Rough figures, taken from calculations and perturbed at random

wurtzite gallium nitride, B–C defect pair (B_Ga–C_N) | approximate hybrid DFT (HSE06) (remark: B_Ga–C_N(+3) has rearranged away from the named sites; the host may rearrange around C_N(+3)) | binding energy (isolated defects minus complex) for B_Ga× + C_N••• -> (B_Ga-C_N)••• 1.96 eV
monoclinic hafnium oxide, N–N defect pair (Nᵢ–Nᵢ) | approximate hybrid DFT (HSE06) (remark: the host may rearrange around N_i–N_i(-4); N_i–N_i(-4) may not be converged; N_i–N_i(-6) can rearrange into a lower defect; N_i–N_i(-6) is lower with its parts further apart; the host may rearrange around N_i–N_i(-6); N_i–N_i(-6) may not be converged) | transition level ε(4−/6−) measured down from the CBM 0.97 eV
α-alumina, F–Y defect pair (F_O–Y_Al) | approximate hybrid DFT (HSE06) (remark: some electrons of F_O–Y_Al(-2) may be the host's own) | transition level ε(1−/2−) measured from the VBM 7.14 eV
3C-silicon carbide, C–C defect pair (C_Si–C_Si) | approximate hybrid DFT (HSE06) | binding energy (isolated defects minus complex) for C_Si× + C_Si× + 2 h⁺ -> (C_Si-C_Si)•• 0.42 eV
diamond cubic Si [Fd-3m], B on Si's site next to Pt on Si's site | approximate hybrid DFT (HSE06) | binding energy (isolated defects minus complex) for B_Si′ + Pt_Si• -> (B_Si-Pt_Si)× 0.41 eV
2H-tungsten diselenide, vacancy–H defect pair (Va_W–Hᵢ) | approximate hybrid DFT (HSE06) (remark: at or just beyond a band edge in HSE06) | transition level ε(2−/3−) measured from the VBM 1.61 eV
cubic indium phosphide [F4̄3m], Se–vacancy defect pair (Se_P–Va_In) | approximate hybrid DFT (HSE06) (remark: Se_P–v_In(+1) can rearrange into a lower defect; Se_P–v_In can rearrange into a lower defect; v_In(0) can rearrange into a lower defect; the host may rearrange around v_In(0); v_In can rearrange into a lower defect) | binding energy (isolated defects minus complex) for Se_P• + Va_In× -> (Se_P-Va_In)• 0.23 eV
zirconium silicate (ZrSiO₄) [I4₁/amd], P–P defect pair (P_Si–P_Si) | approximate hybrid DFT (HSE06) | binding energy (isolated defects minus complex) for P_Si′ + P_Si• -> (P_Si-P_Si)× 0.09 eV
HfZrO4 [Pc], C on O's site next to Y on Hf's site, an ordered alloy | approximate hybrid DFT (HSE06) (remark: the host may rearrange around C_O–Y_Hf(+3)) | transition level ε(3+/1+) measured down from the CBM 2.67 eV
Si2N2O [Cmc21], C on N's site next to C on N's site | approximate hybrid DFT (HSE06) | binding energy (isolated defects minus complex) for C_N× + C_N× -> (C_N-C_N)× -0.33 eV
baddeleyite (zirconia), La–N defect pair (La_Zr–N_O) | approximate hybrid DFT (HSE06) (remark: the host may rearrange around La_Zr–N_O(+6); La_Zr–N_O(+6) may not be converged; the host may rearrange around La_Zr–N_O(+5); La_Zr–N_O(+5) may not be converged) | transition level ε(6+/5+) measured from the VBM -0.06 eV
MgO [Fm-3m], interstitial H next to interstitial H | approximate hybrid DFT (HSE06) | binding energy (isolated defects minus complex) for E_F at the VBM -0.24 eV
beta-gallium oxide [C2/m], Mg–S defect pair (Mg_Ga–S_O) | approximate hybrid DFT (HSE06) | binding energy (isolated defects minus complex) for neutral pair from neutral constituents 0.33 eV
alpha-quartz germanium dioxide [P3₁21], Al–vacancy defect pair (Al_Ge–Va_O) | approximate hybrid DFT (HSE06) (remark: a lower state of Al_Ge–v_O(+2) may be missing) | binding energy (isolated defects minus complex) for Al_Ge× + Va_O•• -> (Al_Ge-Va_O)•• 0.38 eV
BN [F-43m], C on B's site next to C on B's site | approximate hybrid DFT (HSE06) | binding energy (isolated defects minus complex) for C_B′ + C_B• -> (C_B-C_B)× 1.45 eV
β-Si3N4 [P63/m], Si on N's site next to a vacancy of N | approximate hybrid DFT (HSE06) | transition level ε(3+/2+) measured from the VBM -0.12 eV
cubic Y2O3 [Ia-3], N on O's site | approximate hybrid DFT (HSE06) | transition level ε(0/1−) measured from the VBM 2.4 eV
α-quartz silica [P3₂21], Ga–Sn defect pair (Ga_Si–Sn_Si) | approximate hybrid DFT (HSE06) (remark: the host may rearrange around Ga_Si–Sn_Si(+1)) | transition level ε(1+/0) measured from the VBM 0.16 eV
zinc blende ZnS, vacancy–H defect pair (Va_S–Hᵢ) | approximate hybrid DFT (HSE06) | binding energy (isolated defects minus complex) for Va_S× + Hᵢ′ -> (Va_S-Hᵢ)′ 1.2 eV
3C-gallium phosphide, O–H defect pair (O_P–Hᵢ) | approximate hybrid DFT (HSE06) | transition level ε(2+/0) measured down from the CBM 1.93 eV
diamond-cubic carbon, migration of the Sb interstitial, net charge 0, unpaired electrons: 1 | approximate hybrid DFT (HSE06) | 3D migration barrier 5.97 eV
tetragonal rutile tin dioxide, Sb–Zn defect pair (Sb_Sn–Zn_Sn) | approximate hybrid DFT (HSE06) | binding energy (isolated defects minus complex) for Sb_Sn• + Zn_Sn• -> (Sb_Sn-Zn_Sn)•• -0.01 eV
zinc blende gallium arsenide [F4̄3m], N–Si defect pair (N_As–Si_As) | approximate hybrid DFT (HSE06) | binding energy (isolated defects minus complex) for N_As× + Si_As′ -> (N_As-Si_As)′ -0.08 eV
calcium fluoride (CaF₂) [Fm3̄m], substitutional Na impurity at the Ca site (Na_Ca) | approximate hybrid DFT (HSE06) | transition level ε(0/1−) measured from the VBM 1.56 eV